Estimated by a model fitted to DFT

{"compound": "gallium(III) nitride", "system": "selenium-on-nitrogen substitution adjacent to hydrogen in an interstitial position (Se_N–H_i)", "method": "ML-predicted HSE06", "binding energy (positive if they attract) (Fermi level at the conduction band's bottom) [eV]": 0.85}
{"compound": "C", "space_group": "Fd-3m", "system": "As on C's site next to interstitial O", "method": "ML-HSE06", "binding energy (positive if they attract) (Fermi level at the valence band's top) [eV]": -0.16}
{"compound": "zinc-blende Si0.5Ge0.5", "system": "phosphorus-on-germanium substitution adjacent to a vanadium-on-silicon substitution, alloy with ordered site occupancy", "method": "ML-estimated HSE06", "binding energy (positive if they attract) (between neutral defects) [eV]": 1.29}
{"compound": "monoclinic gallium(III) oxide", "system": "arsenic-on-gallium substitution adjacent to a molybdenum-on-gallium substitution (AsGa–MoGa)", "method": "ML-predicted HSE06", "binding energy (positive if they attract) (As_Ga(0) + Mo_Ga(0) → As_Ga–Mo_Ga(0)) [eV]": 0.1}
{"compound": "ZrSiO4", "space_group": "I41/amd", "system": "Ca on Si's site next to a vacancy of Si", "method": "ML-HSE06", "binding energy (positive if they attract) (Ca_Si(-1) + v_Si(0) → Ca_Si–v_Si(-1)) [eV]": 1.96}
{"compound": "zinc-blende ZnS", "space_group": "F-43m", "system": "Ag on Zn's site next to Na on Zn's site", "method": "ML-predicted HSE06", "binding energy (positive if they attract) (Ag_Zn(-1) + Na_Zn(-1) → Ag_Zn–Na_Zn(-2)) [eV]": -0.4}
{"compound": "α-Al2O3", "space_group": "R-3c", "system": "Ca on Al's site next to Zn on Al's site", "method": "estimated HSE06", "binding energy (positive if they attract) (Ca_Al(-1) + Zn_Al(0) → Ca_Al–Zn_Al(-1)) [eV]": 0.39}
{"compound": "h-BN", "space_group": "P63/mmc", "system": "F on N's site next to Fe on B's site", "method": "ML-predicted HSE06", "binding energy (positive if they attract) (Fermi level at the valence band's top) [eV]": 0.87}
{"compound": "2H-tungsten disulphide", "space_group": "No. 194", "system": "selenium-on-sulfur substitution adjacent to cobalt in an interstitial position (Se_S–Co_i)", "method": "ML-estimated HSE06", "binding energy (positive if they attract) (Se_S(0) + Co_i(0) → Se_S–Co_i(0)) [eV]": -0.07}
{"compound": "monoclinic zirconium dioxide", "system": "lanthanum-on-zirconium substitution adjacent to a silicon-on-oxygen substitution (LaZr–SiO)", "method": "ML-estimated HSE06", "binding energy (positive if they attract) (Fermi level at the host's own trapped hole's level) [eV]": 0.89}
{"compound": "beta-silicon carbide", "system": "tin-on-carbon substitution adjacent to fluorine in an interstitial position (Sn_C–F_i)", "method": "ML-estimated HSE06", "binding energy (positive if they attract) (Sn_C(0) + F_i(-1) → Sn_C–F_i(-1)) [eV]": 0.53}
{"compound": "ceria (cerium dioxide)", "system": "hafnium-on-cerium substitution adjacent to hydrogen in an interstitial position (Hf_Ce–H_i)", "method": "ML-estimated HSE06", "binding energy (positive if they attract) (between neutral defects) [eV]": 0.32}
{"compound": "silicon", "system": "substitutional palladium adjacent to lithium in an interstitial position (Pd_Si–Li_i)", "method": "surrogate HSE06", "binding energy (positive if they attract) (Fermi level at the valence band's top) [eV]": -0.09}
{"compound": "α-quartz SiO2", "space_group": "P3221", "system": "Zn on Si's site next to a vacancy of O", "method": "ML-predicted HSE06", "binding energy (positive if they attract) (Zn_Si(-1) + v_O(+2) → Zn_Si–v_O(+1)) [eV]": 4.08}
{"compound": "Si2N2O", "space_group": "Cmc21", "system": "Hf on Si's site next to interstitial vanadium (V, which isn't a vacancy)", "method": "estimated HSE06", "binding energy (positive if they attract) (Hf_Si(0) + vanadium_i(-1) → Hf_Si–vanadium_i(-1)) [eV]": 1.28}
{"compound": "cubic yttria", "space_group": "No. 206", "system": "boron-on-yttrium substitution adjacent to an yttrium antisite on the oxygen site (BY–YO)", "method": "ML-predicted HSE06", "binding energy (positive if they attract) (B_Y(-2) + Y_O(-1) → B_Y–Y_O(-3)) [eV]": 2.43}
{"compound": "cubic scandia", "system": "arsenic-on-scandium substitution adjacent to a zirconium-on-scandium substitution (AsSc–ZrSc)", "method": "surrogate HSE06", "binding energy (positive if they attract) (As_Sc(-2) + Zr_Sc(-1) → As_Sc–Zr_Sc(-3)) [eV]": 0.86}
{"compound": "hexagonal lanthana", "space_group": "No. 164", "system": "fluorine-on-oxygen substitution adjacent to copper in an interstitial position (F_O–Cu_i)", "method": "ML-estimated HSE06", "binding energy (positive if they attract) (F_O(+1) + Cu_i(+2) → F_O–Cu_i(+3)) [eV]": -0.25}
{"compound": "zinc(II) oxide", "system": "silver-on-zinc substitution adjacent to a zirconium-on-zinc substitution (AgZn–ZrZn)", "method": "estimated HSE06", "binding energy (positive if they attract) (between neutral defects) [eV]": 2.45}
{"compound": "indium(III) phosphide", "system": "beryllium-on-indium substitution adjacent to a phosphorus self-interstitial (Be_In–P_i)", "method": "ML-HSE06", "binding energy (positive if they attract) (Be_In(-1) + P_i(+3) → Be_In–P_i(+2)) [eV]": 1.84}
{"compound": "gallium(III) arsenide", "system": "hafnium-on-gallium substitution adjacent to hydrogen in an interstitial position (Hf_Ga–H_i)", "method": "ML-predicted HSE06", "binding energy (positive if they attract) (Hf_Ga(+1) + H_i(+1) → Hf_Ga–H_i(+2)) [eV]": -0.2}
{"compound": "InGaZnO4", "space_group": "P2/m", "system": "Mg on Zn's site next to interstitial Be, an ordered alloy", "method": "estimated HSE06", "binding energy (positive if they attract) (Mg_Zn(0) + Be_i(+2) → Mg_Zn–Be_i(+2)) [eV]": 0}
{"compound": "anatase (titania)", "system": "aluminum-on-titanium substitution adjacent to a tungsten-on-titanium substitution (AlTi–WTi)", "method": "ML-estimated HSE06", "binding energy (positive if they attract) (Al_Ti(+1) + W_Ti(+2) → Al_Ti–W_Ti(+3)) [eV]": 0.03}
{"compound": "bixbyite indium(III) oxide", "system": "beryllium-on-indium substitution adjacent to a fluorine-on-oxygen substitution (BeIn–FO)", "method": "ML-estimated HSE06", "binding energy (positive if they attract) (Be_In(0) + F_O(+1) → Be_In–F_O(+1)) [eV]": 0.5}
{"compound": "2H-molybdenum disulphide", "space_group": "No. 194", "system": "niobium-on-molybdenum substitution adjacent to a scandium-on-molybdenum substitution (NbMo–ScMo)", "method": "ML-HSE06", "binding energy (positive if they attract) (Nb_Mo(-1) + Sc_Mo(-1) → Nb_Mo–Sc_Mo(-2)) [eV]": -0.52}
{"compound": "gallium(III) phosphide", "system": "potassium-on-gallium substitution adjacent to a magnesium-on-gallium substitution (KGa–MgGa)", "method": "surrogate HSE06", "binding energy (positive if they attract) (K_Ga(0) + Mg_Ga(-1) + h⁺ → K_Ga–Mg_Ga(0)) [eV]": 0.55}
{"compound": "beta-Si3N4", "space_group": "P63/m", "system": "Sb on Si's site next to Si on N's site", "method": "ML-HSE06", "binding energy (positive if they attract) (Sb_Si(+1) + Si_N(-1) → Sb_Si–Si_N(0)) [eV]": 2.77}
{"compound": "calcium fluoride", "space_group": "No. 225", "system": "rhenium-on-calcium substitution adjacent to an yttrium-on-calcium substitution (ReCa–YCa)", "method": "estimated HSE06", "binding energy (positive if they attract) (between neutral defects) [eV]": 1.54}
{"compound": "gallium antimonide", "system": "rhenium-on-gallium substitution adjacent to a rhenium-on-gallium substitution (ReGa–ReGa)", "method": "ML-predicted HSE06", "binding energy (positive if they attract) (Re_Ga(0) + Re_Ga(0) → Re_Ga–Re_Ga(0)) [eV]": 0.4}
{"compound": "monoclinic hafnia", "system": "barium-on-hafnium substitution adjacent to a hafnium vacancy (BaHf–VHf)", "method": "ML-predicted HSE06", "binding energy (positive if they attract) (Ba_Hf(-2) + v_Hf(-2) → Ba_Hf–v_Hf(-4)) [eV]": 1.51}
{"compound": "rhombohedral perovskite LAO", "system": "niobium-on-aluminum substitution adjacent to cobalt in an interstitial position (Nb_Al–Co_i)", "method": "ML-HSE06", "binding energy (positive if they attract) (Fermi level at the valence band's top) [eV]": -0.79}
{"compound": "cubic boron arsenide", "space_group": "No. 216", "system": "manganese-on-boron substitution adjacent to a boron vacancy (MnB–VB)", "method": "ML-estimated HSE06", "binding energy (positive if they attract) (Fermi level at the valence band's top) [eV]": 0.73}